Estimates for ideal, clean interfaces

We ran ML-predicted r²SCAN+rVV10 on P6/mmm AlB2(10-11) on Pm-3m TbHg(110) and found that its W_sep is 2.36 J/m^2.

We ran ML-predicted r²SCAN+rVV10 on a CoGe(100) [C2/m]/V2GaC(0001) [P63/mmc] stack and found that its W_sep is 4.55 J/m^2.